These calculated values have been blurred a little, so none is exact

{"compound": "wurtzite GaN", "system": "nearest-neighbour pair of the H_i defect and one P atom in place of a host N atom", "method": "approximate HSE06", "charge transition level (+1/-1) below the conduction band minimum [eV]": 0.56}